# Output of a DFT surrogate for known or invented materials

Within ML-r²SCAN+rVV10 with HSE06 band edges, the 1:2 ordered perovskite barium magnesium niobate (01-11)/rhombohedral sodium lutetium sulfide (10-14) heterojunction is found to have a valence band offset (film relative to the substrate) of -2.2 eV.